Surrogate-model predictions

Q: What does estimated r²SCAN+rVV10 give for LaRu₂(100) on a HfB₂(112̄0) substrate?
A: The W_sep is 4.29 J m-2.

Task: estimate the estimated r²SCAN+rVV10 result for NiSb(101̄1) on a PbS(111) substrate (remark: this method failed a lab check: work of separation).
Answer: W_sep 0.93 J m-2

Q: What does estimated r²SCAN+rVV10 give for DyH₂(111) on a Ba₂ZnN₂(101) substrate (remark: this method failed a lab check: work of separation)?
A: The W_sep is 0.75 J m-2.

Q: What does estimated r²SCAN+rVV10 give for FePd(001) on a LaPt₂(110) substrate?
A: The W_sep is 3.29 J m-2.

Q: What does estimated r²SCAN+rVV10 give for TbMg(100) on a hexagonal YSi₂(101̄0) substrate?
A: The W_sep is 2.68 J m-2.

Q: What does estimated r²SCAN+rVV10 give for P63/mcm Zr5Si3(10-10) on Immm Ti3B4(001)?
A: The W_sep is 3.32 J m-2.

Task: estimate the estimated r²SCAN+rVV10 result for AlInN₂(100) [wurtzite (11-20)] on a BaI₂(001) substrate.
Answer: W_sep 0.45 J m-2

Q: What does estimated r²SCAN+rVV10 give for Zr₃Ge(100) on a NaCl(100) substrate (remark: this method failed a lab check: work of separation)?
A: The W_sep is 0.81 J m-2.

Q: What does estimated r²SCAN+rVV10 give for Pm-3m SrHg(110) on Fm-3m Cu(100)?
A: The W_sep is 2.11 J m-2.

Q: What does estimated r²SCAN+rVV10 give for Nb(110) on Nb-ended NbB2(0001) (aluminium diboride structure) (remark: this method has passed no lab check, and failed one on pairs that react)?
A: The W_sep is 5.19 J m-2.

Q: What does estimated r²SCAN+rVV10 give for LiPd(101̄1) on a Cu₆Sn₅(001) substrate?
A: The W_sep is 2.22 J m-2.

Task: estimate the estimated r²SCAN+rVV10 result for Bi₃Se₄(0001) on a CaAgAs(101̄0) substrate (remark: this method failed a lab check: work of separation).
Answer: W_sep 0.95 J m-2

Q: What does estimated r²SCAN+rVV10 give for Os(0001) on a Sb₂Te(0001) substrate?
A: The W_sep is 2.21 J m-2.

Task: estimate the estimated r²SCAN+rVV10 result for Na(110) on a ferroelectric orthorhombic HfO₂(100) substrate (remark: this method failed a lab check: work of separation).
Answer: W_sep 0.86 J m-2

Task: estimate the estimated r²SCAN+rVV10 result for Ni₃Sn₄(100) on a Co₂MnGa(100) substrate.
Answer: W_sep 3.55 J m-2

Q: What does estimated r²SCAN+rVV10 give for I4/mmm TiGa3(101) on Pca21 HfO2(110) (remark: this method failed a lab check: work of separation)?
A: The W_sep is 1.54 J m-2.

Task: estimate the estimated r²SCAN+rVV10 result for YbHg(110) on a K₂PdCl₄(001) substrate (remark: this method failed a lab check: work of separation).
Answer: W_sep 1.68 J m-2

Task: estimate the estimated r²SCAN+rVV10 result for C2/c CaGa4O7(20-1) on P63/mmc Li3As(10-10).
Answer: W_sep 2.11 J m-2

Task: estimate the estimated r²SCAN+rVV10 result for Fm-3m CeO2(111) on Immm CsS(010).
Answer: W_sep 0.43 J m-2

Task: estimate the estimated r²SCAN+rVV10 result for Ni₂Si(001) on a Pd₅B₂(201) substrate.
Answer: W_sep 3.69 J m-2

Q: What does estimated r²SCAN+rVV10 give for MgB₂(101̄1) on a Na(110) substrate?
A: The W_sep is 1.07 J m-2.

Q: What does estimated r²SCAN+rVV10 give for V₃Ge(100) on a Nd₂O₂S(0001) substrate (remark: this method failed a lab check: work of separation)?
A: The W_sep is 1.71 J m-2.

Q: What does estimated r²SCAN+rVV10 give for AlGaN₂(100) [wurtzite (11-20)] on a CaZnF₄(001) substrate?
A: The W_sep is 2.89 J m-2.

Q: What does estimated r²SCAN+rVV10 give for Ir(110) on a tetragonal YSi₂(001) substrate?
A: The W_sep is 5.23 J m-2.

Q: What does estimated r²SCAN+rVV10 give for Ti₂O(0001) on a Ra(110) substrate?
A: The W_sep is 1.74 J m-2.

Task: estimate the estimated r²SCAN+rVV10 result for Cd(0001) on Ta-ended TaN(10−12) (tungsten carbide structure) (remark: this method has passed no lab check, and failed one on pairs that react).
Answer: W_sep 2.72 J m-2

Task: estimate the estimated r²SCAN+rVV10 result for Fe₃C(010) on a GdAlO₃(100) substrate (remark: this method failed a lab check: work of separation).
Answer: W_sep 2.07 J m-2

Q: What does estimated r²SCAN+rVV10 give for RhF₃(011̄2) on a RuAl₂(001) substrate?
A: The W_sep is 2.03 J m-2.

Q: What does estimated r²SCAN+rVV10 give for Pd₂B(010) on a NbB₂(0001) substrate?
A: The W_sep is 4.39 J m-2.

Q: What does estimated r²SCAN+rVV10 give for rhombohedral Al₂O₃(0001) on a ZnF₂(101) substrate?
A: The W_sep is 1.2 J m-2.

Task: estimate the estimated r²SCAN+rVV10 result for ZrRu(111) on a PtGe(001) substrate.
Answer: W_sep 3.92 J m-2

Q: What does estimated r²SCAN+rVV10 give for Ni₃N(0001) on an AgI(111)A substrate (remark: this method failed a lab check: work of separation)?
A: The W_sep is 1.34 J m-2.